Estimates for ideal, clean interfaces

ML-r2SCAN+rVV10 predicts that Im-3m Ta(110) on R-3m CaGa2As2(11-20) (remark: this method failed a lab check: work of separation) has an ideal work of separation of 2.62 J/m².
ML-r2SCAN+rVV10 gives P63/mmc Pt2B(0001) on Pnma Li3PO4(100) (remark: this method failed a lab check: work of separation) an ideal work of separation of 0.82 J/m².
ML-r2SCAN+rVV10 predicts that P4/nmm CuMnAs(001) on Fd-3m YRh2(111) has an ideal work of separation of 3.32 J/m².
ML-r2SCAN+rVV10 gives Fm-3m Pt(110) on I4/mmm ZrAl3(101) an ideal work of separation of 5.71 J/m².
ML-r2SCAN+rVV10 gives orthorhombic AuSn4(010)/cubic LaPt2(111) an ideal work of separation of 2.17 J/m².
ML-r2SCAN+rVV10 gives orthorhombic CoB(001)/SiC(111)B [F-43m] (remark: this method failed a lab check: work of separation) an ideal work of separation of 4.55 J/m².
ML-r2SCAN+rVV10 predicts that orthorhombic Co2Si(001)/trigonal Sm2O2S(01-11) (remark: this method failed a lab check: work of separation) has an ideal work of separation of 1.35 J/m².
ML-r2SCAN+rVV10 predicts that tetragonal NbAs(001)/tetragonal Si3Ge(110) [diamond structure (100)] (remark: this method failed a lab check: work of separation) has an ideal work of separation of 3.55 J/m².
ML-r2SCAN+rVV10 predicts that tetragonal Rb2CaH4(001)/tetragonal Sr2ZnN2(001) has an ideal work of separation of 0.25 J/m².
ML-r2SCAN+rVV10 gives I41md NbP(103) on Pnma Ni3B(011) an ideal work of separation of 3.94 J/m².
ML-r2SCAN+rVV10 predicts that hexagonal Ti(0001)/tetragonal TaAs(001) has an ideal work of separation of 5 J/m².
ML-r2SCAN+rVV10 predicts that P6/mmm SrPd5(0001) on Pm-3m TbHg(111) has an ideal work of separation of 4.03 J/m².
ML-r2SCAN+rVV10 gives rhombohedral BaGeF6(01-12)/rhombohedral ZnCO3(10-14) an ideal work of separation of 0.67 J/m².
ML-r2SCAN+rVV10 gives cubic Fe3O4(111)/α2-Ti3Al(0001) an ideal work of separation of 3.56 J/m².
ML-r2SCAN+rVV10 gives Re(0001) on top of Ni2Si(101) (Co2Si structure) (remark: this method has passed no lab check, and failed one on pairs that react) an ideal work of separation of 4.61 J/m².
ML-r2SCAN+rVV10 predicts that Bi(0001) on top of CaO(110) (rock salt structure) (remark: this method failed a lab check: a work of adhesion's change between two substrates) has an ideal work of separation of 0.63 J/m².
ML-r2SCAN+rVV10 gives trigonal SiO2(01-11)/orthorhombic Ag3PS4(100) an ideal work of separation of 0.7 J/m².
ML-r2SCAN+rVV10 gives β′-NbRu(110)/tetragonal HgCdTe2(001) [zincblende (100)] (remark: this method failed a lab check: work of separation) an ideal work of separation of 2.11 J/m².
ML-r2SCAN+rVV10 predicts that monoclinic Pd5B2(100)/fcc Al(110) has an ideal work of separation of 3.88 J/m².
ML-r2SCAN+rVV10 predicts that half-Heusler TaRuSb(110)/cubic CdS(110) has an ideal work of separation of 1.89 J/m².
ML-r2SCAN+rVV10 predicts that cubic FeNi3(110)/fcc Ag(110) has an ideal work of separation of 2.53 J/m².
ML-r2SCAN+rVV10 predicts that hcp Lu(0001)/orthorhombic FeAl3Si2(001) has an ideal work of separation of 3.25 J/m².
ML-r2SCAN+rVV10 gives cubic TiW(111) [bcc (111)]/rhombohedral KErS2(10-14) (remark: this method failed a lab check: work of separation) an ideal work of separation of 1.61 J/m².
ML-r2SCAN+rVV10 gives tetragonal Nb3B2(100)/monoclinic CuAl(11-2) an ideal work of separation of 4.11 J/m².
ML-r2SCAN+rVV10 predicts that P-3m1 SiTe2(0001) on Fm-3m SrO(100) (remark: this method failed a lab check: work of separation) has an ideal work of separation of 0.43 J/m².
ML-r2SCAN+rVV10 predicts that C15 YPt2(100)/tetragonal WSi2(110) has an ideal work of separation of 3.36 J/m².
ML-r2SCAN+rVV10 gives tetragonal TiGa3(112)/rhombohedral Y2C(0001) an ideal work of separation of 2.53 J/m².
ML-r2SCAN+rVV10 predicts that Tl(0001) on Sr2TiO4(001) (K2NiF4 structure) (remark: this method failed a lab check: a work of adhesion's change between two substrates) has an ideal work of separation of 0.54 J/m².
ML-r2SCAN+rVV10 predicts that P-6m2 WC(10-10) on Fm-3m PbS(110) (remark: this method failed a lab check: work of separation) has an ideal work of separation of 1.07 J/m².
ML-r2SCAN+rVV10 predicts that monoclinic TaTe2(20-1)/hexagonal Ta3AlC2(0001) has an ideal work of separation of 1.74 J/m².
ML-r2SCAN+rVV10 gives monoclinic Sr2Ru3O10(10-1)/L10 NbIr(110) an ideal work of separation of 4.65 J/m².
ML-r2SCAN+rVV10 predicts that L12 HfIr3(100)/cubic HfC(100) has an ideal work of separation of 3.9 J/m².